# Values estimated by a neural network for known or invented materials (not first-principles results)

* ScSr3Sb3 (Pnma): ML-r2SCAN+rVV10 C12 23 GPa
* AgZn2Zr (P4mm): ML-r2SCAN meta-GGA C12 74 GPa
* kesterite SnCdAg2S4: ML-r2SCAN meta-GGA C12 54 GPa
* In2AuRh2 (P4/mbm): ML-r2SCAN meta-GGA C12 134 GPa
* Co3Zn3Mg8La7Sb9 (P4/mmm): ML-r2SCAN+rVV10 C12 40 GPa
* BiLa4PSe2 (P2/m): ML-r2SCAN+rVV10 C12 36 GPa
* PdNiNb (Imm2): ML-r2SCAN meta-GGA C12 205 GPa
* Au2Ca5O (I4/mcm): ML-r2SCAN meta-GGA C12 34 GPa
* DyK3Sb2Te8 (C2/c): ML-r2SCAN+rVV10 C12 13 GPa
* Ge3As2Te6 (R3m): ML-r2SCAN+rVV10 C12 25 GPa
* Au5Pd4Zn2Mg (Cm): ML-r2SCAN meta-GGA C12 124 GPa
* SiNbMo (P4mm): ML-r2SCAN meta-GGA C12 179 GPa
* CsY(SeO4)2 (P21/c): ML-r2SCAN meta-GGA C12 18 GPa
* Ta2Rh (Pnnm): ML-r2SCAN meta-GGA C12 189 GPa
* Mn4Ni2Ag (R-3m): ML-r2SCAN meta-GGA C12 83 GPa
* Al3Zr2Mg (Imma): ML-r2SCAN meta-GGA C12 63 GPa